1. MgPd4Zn3 (space group P4/mmm): ML-r²SCAN interband ε2 (1.5 eV) 12.0
2. Ac3SrO (space group Imm2): ML-r2SCAN+rVV10 rms Fermi velocity 3.10 ×10⁵ m/s
3. ThMnO4 (space group C2/m): ML-r2SCAN+U and HSE06 birefringence 0.334
4. La3Cu4In7 (space group C2/m): ML-r²SCAN colour CIELAB (L*) 80.7